Please note that all values here are machine-learned estimates of the indicated method's results, not actual calculations or measurements. Some random noise has been added.

For the binding energy (drop in energy from two distant neutral defects to one neutral pair) of a single Li atom replacing Si next to La substituting for Si in Si, estimated HSE06 yields 3.37 eV.
Turning to the P_B substitutional defect paired with Si at a site normally held by B at nearest-neighbour distance in cubic BN (remark: all defects neutral), the estimated HSE06 pairwise binding energy amounts to 1.38 eV.
Going by estimated r2SCAN+rVV10, the work of adhesion (energy per area to part the interface into relaxed surfaces, leaving the impurity where the energy is lower) for MoB2(10-14) (rhombohedral MoB2 structure) coated with In(101), with Ti at a coverage of 0.90 ML at the boundary (remark: this method has passed no lab check, and failed one on pairs that react) should be 3.1 J/m².
With the estimated HSE06 functional, the complex binding energy (sum of the two neutral formation energies minus that of the neutral pair) for N occupying one O site and one Zr atom in place of a host Ga atom side by side in Ga2O3 works out to 2.2 eV.
Note on a layer of Mo(110) on a substrate of Y2Si2O7(110) (thortveitite structure) with N at an areal density of 8.8 nm^-2 sandwiched between them (remark: this method failed a lab check: a work of adhesion's change between two substrates): work of separation after relaxation with estimated r2SCAN+rVV10 is 0.7 J/m².
The estimated r2SCAN+rVV10 value of the interfacial work of separation for ReB2(11-20) (rhenium diboride structure) coated with Sn(100), with F at a coverage of 0.58 ML at the boundary (remark: this method has passed no lab check, and failed one on pairs that react) is about 1.29 J/m2.
For SiGe, ordered as zinc blende (the real alloy is random) containing Na at a site normally held by Si and the Al_Si substitutional defect as nearest neighbours, we find the estimated HSE06 neutral-pair binding energy (positive when the pair is more stable than its separate neutral parts) to be about 0.53 eV.
For a vacancy on the Si sublattice directly beside the Hf_Si substitutional defect in 3C-SiC (remark: all defects neutral), the pair binding energy at the estimated HSE06 level of theory is 0.2 eV.
The interfacial work of separation that estimated r2SCAN+rVV10 assigns to Os(0001) on B-ended aluminium diboride-type NbB2(0001) with C at an areal density of 5.2 nm^-2 trapped beneath the film (remark: this method has passed no lab check, and failed one on pairs that react) is about 3.1 J/m².
Our estimated r2SCAN+rVV10 estimate of the relaxed separation energy per unit area for the Cu(111)/MnP-type NiGe(011) junction incorporating C at 5.6 atoms per nm² (remark: this method has passed no lab check, and failed one on pairs that react) is 2.02 J/m².
If estimated HSE06 is used for a vacancy whose nearest neighbours include one Mg and three Bi in Si, the resulting full dissociation energy (cost of separating the cluster into a vacancy and individual dopants, all neutral) is 7.31 eV.
The predicted pair binding energy (neutral charge states, negative if unbound) for the first-neighbour pair formed by the Pd_Ga substitutional defect and substitutional Bi on the Ga site in In0.5Ga0.5As, with In and Ga in alternate (001) planes (the real alloy is mostly random), using estimated HSE06, is 1.03 eV.
Applied to an interstitial H atom at the interface of La2Ni3 on Si(001) (remark: an idealized interface), estimated r2SCAN gives the segregation energy (dopant energy at the best interface site minus that inside the semiconductor) as -1.67 eV.
Here the work of separation (relaxed separated slabs minus the joined interface, per unit area, with the impurity on its preferred side) for a film of Ni(111) on Ti-ended 312 MAX-type Ti3AlC2(0001) with an amount of B equivalent to 0.14 ML at the interface (remark: not checked against measurements) is given by estimated r2SCAN as 5.03 J/m2.
